Worth remembering: NiHOF has an ML-estimated atomic volume of 8.86 Å³.
material=CoZn, property=ML-estimated C_44, value=96 GPa
The ML-estimated Debye temperature Θ_D of BaNiAs is 254 K.
The ML-estimated θ_D of DyGa2Pd2C is roughly 253 K.